Output of a DFT surrogate for possibly hypothetical materials.

With ML-r2SCAN+rVV10 with HSE06 band edges, we obtain for cubic YSe(100) on a cubic PbSe(100) substrate (remark: this method failed a lab check) a Schottky barrier Φ_n of -0.72 eV.